Machine-learning estimates, not calculations

| Compound | Functional | Remark | Separation work [J/m2] |
|---|---|---|---|
| P6/mmm YSi2(11-20) on R-3m RbNdO2(10-14) | ML-r2SCAN+rVV10 | this method failed a lab check: work of separation | 0.8 |
| I-42m V3S(110) on Fm-3m Ir(111) | ML-r2SCAN+rVV10 | - | 4.6 |